Estimates, from a fitted model

# ML-estimated effective electron mass [m0]
P6/mmm Al0.93B0.8O1.2 = 0.77
K3NaHgSb2 = 0.297
Sr4TiHClO6 = 1.70
FeB2As3 = 0.84